Estimates, from a fitted model

# ML-estimated total thermal conductivity [W/(m K)]; ML-estimated bulk modulus B [GPa]
As3 Cr3 Rb2 (P$\bar{6}$m2, No. 187) | 3.57, 34.0
Li2 Te3 Zr1 | 1.08, 30.7
GaBr2O2 | 1.99, 18.9
CeNbSb | 3.23, 78
Bi2 Se5 Sn1 Zn1 | 0.59, 38.7
CsEuAsO4 | 2.53, 46.8
VPtSn | 5.0, 137
Ca$_{0.95}$Mg$_{0.05}$CO$_3$ | 2.37, 73
Cd$_{0.2}$Mn$_{0.8}$Te | 2.02, 34.4
Al1 Cs1 Se2 | 1.04, 15.8
CdCuBi | 33.4, 62
Ta3Bi7S18 (P1) | 0.93, 34.4
Ag6Ge3Te2O13 | 0.73, 60
ZrS$_{1.6}$Se$_{0.4}$ | 5.9, 38.2
Cu3NbS3.65Se0.35 | 3.06, 44.4
Al5 La3 O12 | 6.8, 154